- Cd3RhO6 (space group R-3): ML-DFT-HSE06 predicted band gap 1.12 eV
- Ba3SrZn2 (space group P4mm), (001) slab: ML-RPBE RPBE Ead(CO) -1.00 eV
- Lu2Ti3W3C4 (space group P4_2/mnm): ML-DFT-r2SCAN shear modulus of elasticity 115 GPa
- LaTa3O9 (space group P63/m): ML-DFT-r2SCAN valence-band hole effective mass 3.15 m0
- BiGa3Nb12O36 (space group Cm), Nb_Bi–Bi_Nb double antisite, charge: 0: ML-DFT-r2SCAN close anti-site pair energy 1.85 eV
- C4H8N10O4 (space group P2_1/c), neutral carbon vacancy (VC), C-rich: ML-DFT-r2SCAN formation energy E_f 0.79 eV
- 1L-PtSe2 supported on Re(10-10): ML-r2SCAN+rVV10 with HSE06 band edges (remark: this method failed a lab check) electron barrier height 1.52 eV
- BaSnO2 (space group Cmcm): ML-DFT-r2SCAN bulk modulus K 49.9 GPa
- In0.3125Ga0.6875As/In0.125Al0.875As grown on GaAs(110): ML-HSE06 + spin-orbit coupling (remark: this method failed a lab check) band offset CBM(In0.125Al0.875As) − CBM(In0.3125Ga0.6875As) 0.34 eV
- Sr5TaAlZnFe2 (space group F-43m): ML-DFT-r2SCAN predicted band gap 0.00 eV
- Si/Si0.8125Ge0.1875 grown on Ge(110): ML-HSE06 + spin-orbit coupling (remark: this method failed a lab check) band offset CBM(Si0.8125Ge0.1875) − CBM(Si) 0.11 eV
- 1L-SnSe2 supported on Mo(111): ML-r2SCAN+rVV10 with HSE06 band edges (remark: this method failed a lab check) electron barrier height 0.34 eV